Surrogate-model predictions

- NiS(11$\bar{2}$0) [R3m] on top of Sc$_{3}$InN(100) [Pm$\bar{3}$m]: surrogate r²SCAN+rVV10 separation work 3.01 J/m^2
- BaNbO$_{3}$(100) [Pm$\bar{3}$m] on top of Re(0001) [P6$_{3}$/mmc]: surrogate r²SCAN+rVV10 separation work 2.55 J/m^2
- NbAs(001) [I4$_{1}$md] on top of Ni$_{3}$Se$_{2}$(11$\bar{2}$0) [R32]: surrogate r²SCAN+rVV10 separation work 4.19 J/m^2
- P63/mmc PdTe(10-10) on P63/mmc InGaO3(0001): surrogate r²SCAN+rVV10 (remark: this method failed a lab check: work of separation) separation work 0.62 J/m^2